Approximate values from a learned model for known or invented materials:

We ran ML-DFT-r2SCAN on Pt8Si [Cmcm] and found that its plasma frequency is 5.31 eV. When Ti$_{2}$NbCu$_{5}$IrPd [I$\bar{4}$m2, No. 119] is calculated with ML-DFT-r2SCAN, the plasma frequency is 3.00 eV.